Estimates for ideal, clean interfaces

At the ML-r2SCAN+rVV10 level, tetragonal Mo2B(101)/rhombohedral Ti5Al2C3(0001) shows a separation work of 4.7 J/m². At the ML-r2SCAN+rVV10 level, hexagonal C(0001)/orthorhombic SrSn(010) shows a separation work of 0.5 J/m². According to ML-r2SCAN+rVV10, cubic CaO(100)/orthorhombic MgSiN2(100) has a separation work of 1.4 J/m². At the ML-r2SCAN+rVV10 level, P42/mnm RuO2(100) on C2/m SrBi2O4(100) (remark: this method failed a lab check: work of separation) shows a separation work of 0.5 J/m². According to ML-r2SCAN+rVV10, I4/mmm Ba4As2O(001) on Pnma Sr3SiO(010) has a separation work of 1 J/m². At the ML-r2SCAN+rVV10 level, Pnma Ni2Ge(100) on C2/c GdNbO4(010) (remark: this method failed a lab check: work of separation) shows a separation work of 1 J/m². According to ML-r2SCAN+rVV10, D8m W5Si3(100)/zircon-type YVO4(110) (remark: this method failed a lab check: work of separation) has a separation work of 1.2 J/m². At the ML-r2SCAN+rVV10 level, C2/c V2Se9(110) on P21/m Bi2In4S9(001) shows a separation work of 0.5 J/m².